Surrogate-model predictions

Within ML-predicted r²SCAN+rVV10, TiO(20-1) [C2/m] on top of LaS(100) [Fm-3m] is found to have a work of separation per unit area of 1.1 J/m².
Within ML-predicted r²SCAN+rVV10, Cr2AlC(10-10) [P63/mmc] on top of TaIrTe4(001) [Pmn21] is found to have a work of separation per unit area of 0.8 J/m².
ThN(100) [Fm-3m] on top of MgAl2O4(100) [Fd-3m] was studied in ML-predicted r²SCAN+rVV10 (remark: this method failed a lab check: work of separation), where its work of separation per unit area equals 2.4 J/m².
LaRh(010) [Cmcm] on top of SrHfO3(101) [Pnma] was studied in ML-predicted r²SCAN+rVV10 (remark: this method failed a lab check: work of separation), where its work of separation per unit area equals 2.3 J/m².
P213 CoSi(110) on Imma BaAg2(112) was studied in ML-predicted r²SCAN+rVV10, where its work of separation per unit area equals 2 J/m².
Within ML-predicted r²SCAN+rVV10, Ba2OTe(001) [P4/nmm] on top of MgI2(0001) [P-3m1] is found to have a work of separation per unit area of 0.2 J/m².
Within ML-predicted r²SCAN+rVV10, the Sr(001)/Ta-terminated ε-TaN-structured TaN(0001) interface (remark: this method has passed no lab check, and failed one on pairs that react) is found to have an interface separation energy of 2.6 J/m².
the Pt3Sn(111)/ε-TaN-structured TaN(10−11) interface was studied in ML-predicted r²SCAN+rVV10 (remark: this method has passed no lab check, and failed one on pairs that react), where its interface separation energy equals 3.1 J/m².